TbMnSi (103) surface (space group P4/nmm) by ML-DFT (r2SCAN) => workfunction 3.57 eV
LiMgVO4 (space group R-3) by ML-r²SCAN+U+rVV10 => heat of formation -2.67 eV/atom
non-crystalline zirconium sodium oxide (Na/(Zr+Na) = 0.09) by ML-r²SCAN with HSE06's shift (remark: a learned potential made the glass; this method failed a lab check) => estimated Tauc gap 5.11 eV
Cs2Gd4Cu4S9 (space group C2/m), temperature: 300 by ML-DFT (r2SCAN) => isotropic average of the lattice thermal conductivity tensor at room temperature without isotopic disorder (phonon Boltzmann equation, r2SCAN meta-GGA) 1.54 W/m·K
ZnBe4Te4S (001) surface (space group P2_1) by ML-r²SCAN+rVV10 => valence band maximum below the vacuum level 5.78 eV
amorphous La74Sb26 oxynitride with 37% N by ML-hybrid DFT (HSE06) (remark: a learned potential made the glass) => estimated gap with tail states 3.07 eV
P4/nmm BaHCl(001) on Cmm2 V2MoO8(010) by ML-r²SCAN+rVV10 with HSE06 band edges => valence band discontinuity ΔE_v (positive if higher in the film) 1.01 eV
CuNi5AuS10 (space group P6_3/mmc) by ML-r²SCAN+D4 => shear modulus G 33.8 GPa